Estimates for ideal, clean interfaces

Q: What does ML-estimated r2SCAN+rVV10 give for Ce(001)/Al-terminated Nb2AlC(0001) (remark: this method has passed no lab check, and failed one on pairs that react)?
A: The work of separation (WoS) is 2.66 J m-2.